Surrogate-model predictions

diamond cubic Si [Fd-3m], interstitial Cl next to interstitial Li
functional: estimated HSE
complex binding energy (positive if bound) for neutral pair from neutral constituents: 0.68 eV

HfZrO4 [Pc], K on Zr's site next to Si on Hf's site, an ordered alloy
functional: estimated HSE
complex binding energy (positive if bound) for neutral pair from neutral constituents: 1.81 eV

Ge, indium-iron pair (In<sub>Ge</sub>–Fe<sub>i</sub>)
functional: estimated HSE
complex binding energy (positive if bound) for Fermi energy at the valence band edge: 0.47 eV

wurtzite AlN [P63mc], Ca on Al's site next to interstitial Be
functional: ML-estimated HSE
complex binding energy (positive if bound) for (Ca<sub>Al</sub>-Be<sub>i</sub>)′ from Ca<sub>Al</sub>′ + Be<sub>i</sub><sup>×</sup>: 0.4 eV

InP, germanium-magnesium pair (Ge<sub>In</sub>–Mg<sub>In</sub>)
functional: estimated HSE
complex binding energy (positive if bound) for (Ge<sub>In</sub>-Mg<sub>In</sub>)<sup>×</sup> from Ge<sub>In</sub><sup>•</sup> + Mg<sub>In</sub>′: 0.29 eV

MgO, fluorine-carbon pair (F<sub>O</sub>–C<sub>i</sub>)
functional: surrogate HSE
complex binding energy (positive if bound) for neutral pair from neutral constituents: 2.98 eV

InGaZnO4 [P2/m], Mg on Ga's site next to S on O's site, an ordered alloy
functional: estimated HSE
complex binding energy (positive if bound) for (Mg<sub>Ga</sub>-S<sub>O</sub>)<sup>•••</sup> from Mg<sub>Ga</sub>′ + S<sub>O</sub><sup>••••</sup>: 2.09 eV

CuAu-I ordered In<sub>0.5</sub>Ga<sub>0.5</sub>As, tellurium-fluorine pair (Te<sub>As</sub>–F<sub>i</sub>), chemically ordered alloy
functional: surrogate HSE
complex binding energy (positive if bound) for (Te<sub>As</sub>-F<sub>i</sub>)<sup>×</sup> from Te<sub>As</sub><sup>•</sup> + F<sub>i</sub>′: 0.43 eV

sinoite (Si<sub>2</sub>N<sub>2</sub>O), sulfur-vacancy pair (S<sub>O</sub>–V<sub>O</sub>)
functional: surrogate HSE
complex binding energy (positive if bound) for neutral pair from neutral constituents: 0.25 eV

zircon (ZrSiO<sub>4</sub>), indium-tantalum pair (In<sub>Si</sub>–Ta<sub>Si</sub>)
functional: ML-estimated HSE
complex binding energy (positive if bound) for (In<sub>Si</sub>-Ta<sub>Si</sub>)<sup>••</sup> from In<sub>Si</sub><sup>•</sup> + Ta<sub>Si</sub><sup>•</sup>: -0.07 eV

wurtzite BeO [P63mc], W on Be's site next to interstitial Fe
functional: ML-estimated HSE
complex binding energy (positive if bound) for neutral pair from neutral constituents: 1.71 eV

monoclinic ZrO2 [P21/c], interstitial F next to interstitial K
functional: estimated HSE
complex binding energy (positive if bound) for Fermi energy at the conduction band edge: 0.49 eV

4H-SiC [P63mc], Te on Si's site next to interstitial O
functional: ML-HSE
complex binding energy (positive if bound) for neutral pair from neutral constituents: 1.9 eV

monoclinic HfO<sub>2</sub> [P2<sub>1</sub>/c, #14], iodine-indium pair (I<sub>O</sub>–In<sub>Hf</sub>)
functional: estimated HSE
complex binding energy (positive if bound) for (I<sub>O</sub>-In<sub>Hf</sub>)′′ from I<sub>O</sub>′ + In<sub>Hf</sub>′: 0.71 eV

quartz (SiO<sub>2</sub>) [P3<sub>2</sub>21, #154], bromine-copper pair (Br<sub>O</sub>–Cu<sub>Si</sub>)
functional: estimated HSE
complex binding energy (positive if bound) for (Br<sub>O</sub>-Cu<sub>Si</sub>)′ from Br<sub>O</sub><sup>•</sup> + Cu<sub>Si</sub>′′: 3.98 eV

fluorite CaF<sub>2</sub>, tin-yttrium pair (Sn<sub>Ca</sub>–Y<sub>Ca</sub>)
functional: ML-HSE
complex binding energy (positive if bound) for (Sn<sub>Ca</sub>-Y<sub>Ca</sub>)′ from Sn<sub>Ca</sub>′′ + Y<sub>Ca</sub><sup>•</sup>: 1.23 eV

θ-Al<sub>2</sub>O<sub>3</sub>, arsenic-sodium pair (As<sub>Al</sub>–Na<sub>Al</sub>)
functional: surrogate HSE
complex binding energy (positive if bound) for (As<sub>Al</sub>-Na<sub>Al</sub>)<sup>•</sup> from As<sub>Al</sub><sup>••</sup> + Na<sub>Al</sub>′: 1.46 eV

GaP, indium-magnesium pair (In<sub>Ga</sub>–Mg<sub>Ga</sub>)
functional: surrogate HSE
complex binding energy (positive if bound) for neutral pair from neutral constituents: 0 eV

anatase TiO2 [I41/amd], Ge on Ti's site next to Nb on Ti's site
functional: ML-estimated HSE
complex binding energy (positive if bound) for Fermi energy at mid-gap: 0.02 eV

rhombohedral LaAlO<sub>3</sub> [R-3c, #167], yttrium-nickel pair (Y<sub>La</sub>–Ni<sub>i</sub>)
functional: surrogate HSE
complex binding energy (positive if bound) for (Y<sub>La</sub>-Ni<sub>i</sub>)<sup>•</sup> from Y<sub>La</sub><sup>×</sup> + Ni<sub>i</sub><sup>•</sup>: 0.22 eV

zinc-blende Si<sub>0.5</sub>Ge<sub>0.5</sub>, boron-phosphorus pair (B<sub>Ge</sub>–P<sub>Ge</sub>), chemically ordered alloy
functional: ML-HSE
complex binding energy (positive if bound) for Fermi energy at the valence band edge: 0.2 eV

ZnO, beryllium-fluorine pair (Be<sub>Zn</sub>–F<sub>O</sub>)
functional: surrogate HSE
complex binding energy (positive if bound) for (Be<sub>Zn</sub>-F<sub>O</sub>)<sup>•</sup> from Be<sub>Zn</sub><sup>×</sup> + F<sub>O</sub><sup>•</sup>: 0.21 eV

c-BN, sulfur-tantalum pair (S<sub>N</sub>–Ta<sub>B</sub>)
functional: ML-HSE
complex binding energy (positive if bound) for (S<sub>N</sub>-Ta<sub>B</sub>)′ from S<sub>N</sub><sup>•</sup> + Ta<sub>B</sub>′ + e⁻: 1.73 eV

cubic Y2O3 [Ia-3], Cl on O's site next to Sc on Y's site
functional: ML-estimated HSE
complex binding energy (positive if bound) for neutral pair from neutral constituents: 0.66 eV

monoclinic Ga<sub>2</sub>O<sub>3</sub>, carbon-yttrium pair (C<sub>O</sub>–Y<sub>Ga</sub>)
functional: estimated HSE
complex binding energy (positive if bound) for (C<sub>O</sub>-Y<sub>Ga</sub>)<sup>••••</sup> from C<sub>O</sub><sup>••••</sup> + Y<sub>Ga</sub><sup>×</sup>: -0.44 eV

2H-WSe<sub>2</sub>, oxygen-titanium pair (O<sub>Se</sub>–Ti<sub>W</sub>)
functional: ML-predicted HSE
complex binding energy (positive if bound) for (O<sub>Se</sub>-Ti<sub>W</sub>)<sup>×</sup> from O<sub>Se</sub><sup>×</sup> + Ti<sub>W</sub><sup>×</sup>: 0.4 eV

wurtzite GaN [P63mc], Ba on Ga's site next to In on Ga's site
functional: ML-estimated HSE
complex binding energy (positive if bound) for Fermi energy at the valence band edge: 0.05 eV

2H-MoS2 [P63/mmc], Nb on Mo's site next to Sn on Mo's site
functional: estimated HSE
complex binding energy (positive if bound) for (Nb<sub>Mo</sub>-Sn<sub>Mo</sub>)′′ from Nb<sub>Mo</sub>′ + Sn<sub>Mo</sub>′: -0.45 eV

cubic In<sub>2</sub>O<sub>3</sub>, nitrogen-titanium pair (N<sub>O</sub>–Ti<sub>In</sub>)
functional: estimated HSE
complex binding energy (positive if bound) for neutral pair from neutral constituents: 1.24 eV

cubic diamond (C), copper-nitrogen pair (Cu<sub>i</sub>–N<sub>i</sub>)
functional: ML-predicted HSE
complex binding energy (positive if bound) for (Cu<sub>i</sub>-N<sub>i</sub>)<sup>×</sup> from Cu<sub>i</sub><sup>•</sup> + N<sub>i</sub>′: 3.51 eV

hafnon (HfSiO<sub>4</sub>), gallium-phosphorus pair (Ga<sub>Si</sub>–P<sub>Si</sub>)
functional: ML-HSE
complex binding energy (positive if bound) for (Ga<sub>Si</sub>-P<sub>Si</sub>)<sup>×</sup> from Ga<sub>Si</sub>′ + P<sub>Si</sub><sup>•</sup>: 0.33 eV

argutite (GeO<sub>2</sub>), beryllium-carbon pair (Be<sub>Ge</sub>–C<sub>O</sub>)
functional: ML-estimated HSE
complex binding energy (positive if bound) for (Be<sub>Ge</sub>-C<sub>O</sub>)<sup>••••</sup> from Be<sub>Ge</sub><sup>×</sup> + C<sub>O</sub><sup>••••</sup>: 5.53 eV